Surrogate-model predictions

ML-r2SCAN+rVV10 run on orthorhombic Ni₂Si(100)/cubic CaF₂(110) (remark: this method failed a lab check: work of separation) finished: work of separation = 0.83 J/m²